Estimates, from a fitted model

compound | ML-estimated Debye characteristic temperature [K]
Hf0.8Mn0.2, 230
Sr₂ZnTe₀.₁₉W₀.₈₁O₆, 370
Tm(LiSe)₂, 280
Cr₁.₁₈Fe₀.₈₂As, 350
SnTiSi, 440
La₂Nb₅B₄, 390
Nb₃.₆Ni₀.₄, 300
Cr2.9As0.02Ge1.02Te2, 260
Ca2YBi2, 210
Si₂BiRu, 290
LaNi₂B₂ (F222), 370
samarium pyrogermanate, 440
HfTi₂SbPt₂, 300
In0.08Pd0.92, 270
SrAg₂GeSe₄, 180
Ho₂CoFeO₆, 450
Ca₆NdY₃Nb₄O₂₂, 510
Mo₀.₉Nb₀.₁, 440
Sr₃BePtO₆, 420
BaNbTaVZr, 180
HfNbV, 210
GdCe3Mn2In0.97Ge4 (C2/m), 250
FeGePt, 240
BaLi3.87Cd9.13, 210